rhombohedral Cd7 O1 Se6 (0001) surface [R3m, rhombohedral]; ML-r²SCAN; ionization potential: 6.09 eV
Ag2MgSiTe2S2 [C2], (100) surface; ML-r2SCAN+rVV10; ionization potential: 5.12 eV